Rough figures, taken from calculations and perturbed at random

Compound & Symmetry & Case & Theory & Complex binding energy (> 0 is attractive) for C_O^+1 + Sr_Hf^-2 → (C_O-Sr_Hf)^-1 [eV] \\
\hline
o-HfO2 & Pca2_1 & Sr_Hf-C_O & approximate HSE & 1.53 \\